However they are worded, all statements below give machine-learned estimates of the named method's results, not calculations or measurements. Some random noise has been added.

The table lists the ML-r2SCAN dopant segregation energy (positive if the dopant prefers the semiconductor interior to every interface site) for the ZrSi₂/Ge (110) interface with boron on the Ge sublattice (remark: an idealized interface) as -0.3 eV.
Entry for a copper–nitrogen defect pair (CuHf–NO) in hafnium dioxide (Pca2₁, #29): ML-HSE06 E_bind for neutral pair from neutral constituents (positive if bound) = 1.0 eV.
If you need the association energy (isolated defects minus complex) for neutral pair from neutral constituents for the Na_N–Fe_i complex in disilicon dinitride oxide (Si2N2O) (#36), ML-HSE06 gives about 5.08 eV.
With exchange and correlation described by ML-r2SCAN, the relaxed separation work (lower of the values for leaving the impurity on the film or on the substrate) for a layer of CuAu (101) on a substrate of Ru-terminated RuSi (111) (caesium chloride structure) with boron impurities at 3.9e14 cm⁻² sandwiched between them (remark: not checked against measurements) is 2.44 J m⁻².
At the ML-HSE06 level, the binding energy (positive if they attract) (between neutral defects) for a Sn vacancy complexed with an Ag-on-Sn substitution (V_{Sn}–Ag_{Sn}) in tetragonal SnO is -0.1 eV.
In this work, the best-site segregation energy for one iron atom in an interstitial position at an interface site in the ZrB₁₂/Si (110) stack (remark: an idealized interface) at the ML-r2SCAN level is -1.6 eV.
ML-HSE06 predicts the stepwise interstitial binding energy for the defect in diamond-cubic Ge made by adding an interstitial platinum atom to a dopant-vacancy complex of composition In4V (remark: all defects neutral) to be about 1.53 eV.
We consider the Au (001)-on-TiSi (110) (FeB structure) interface carrying chlorine impurities at 9.0e14 cm⁻² (remark: not checked against measurements), for which the ML-r2SCAN relaxed separation energy per unit area is 0.1 J m⁻².
Applied to a defect pair in 1L-MoTe₂ with a single vanadium adatom next to gallium substituting for Te, ML-HSE06 gives the defect-pair binding energy (all species neutral, positive for attraction) as 1.3 eV.
When interstitial molybdenum at the plane of contact between Ca₅Ge₃ and Si (100) (remark: an idealized interface) is treated with ML-r2SCAN, the solute segregation energy (energy with the dopant at its preferred interface site less that with it in the semiconductor) is -1.39 eV.
Applied to a film of TiN (001) on N-terminated Ta₂N (1̄21̄1) (ε-Fe2N structure) with boron at an areal density of 5.9 nm^-2 at the interface (remark: not checked against measurements), ML-r2SCAN gives the relaxed work of separation (impurity left on the energetically preferred surface) as about 1.1 J m⁻².
Evaluating the trap binding energy (last interstitial only, all species neutral, positive if trapped) for one hafnium atom in an interstitial position trapped by a vacancy with one Al on neighbouring lattice sites in germanium (Ge) with ML-HSE06 gives 2.63 eV.
The value we adopt for the ML-HSE06 binding energy E_b (neutral defects, isolated defects minus complex) of a defect pair of a zirconium dopant on a gallium site and an interstitial hafnium atom in AsGa is about 1.3 eV.
For substitutional Sr next to interstitial Al (Sr_{Si}–Alᵢ) in diamond cubic Si, the ML-HSE06 pairing energy (neutral pair from neutral constituents, positive = bound) is 3.5 eV.
ML-r2SCAN predicts the energy of segregation (dopant at the optimal interface site minus dopant in the semiconductor) for zinc occupying one Si site at the boundary between Si (111) and a film of BeAu (remark: an idealized interface) to be -1.3 eV.
The ML-r2SCAN data give the bulk-to-interface segregation energy for phosphorus on a host lattice site sitting between the a-Hf₂La₂O₇ film and the Si (100) surface (remark: an idealized interface; a learned potential made the glass) as -0.7 eV.
